Machine-learning estimates, not calculations

P4/nmm AgLaOS(001) on C2/c Ba2ZnO3(001) / ML-predicted r2SCAN+rVV10 / W_sep 1.1 J m-2
A15 Cr3Si(100) on cubic VN(100) / ML-predicted r2SCAN+rVV10 / W_sep 2.91 J m-2
Immm Ti3B4(001) on P-3m1 Co2AlSi2(11-20) / ML-predicted r2SCAN+rVV10 / W_sep 3.27 J m-2
tetragonal Mo2B(101) on L10 MnPt(001) / ML-predicted r2SCAN+rVV10 / W_sep 4.55 J m-2
β-ThCl4(001) on trigonal BaMg2P2(10-11) / ML-predicted r2SCAN+rVV10 / W_sep 0.56 J m-2
fcc Cu(100) on cubic InSb(110) / ML-predicted r2SCAN+rVV10 (remark: this method failed a lab check: work of separation) / W_sep 1.54 J m-2
zabuyelite-type Li2CO3(001)–Al(111) interface / ML-predicted r2SCAN+rVV10 (remark: this method failed a lab check: a work of adhesion's change between two substrates) / W_sep 0.34 J m-2
rutile RuO2(100) on cubic ZrN(100) / ML-predicted r2SCAN+rVV10 / W_sep 3.04 J m-2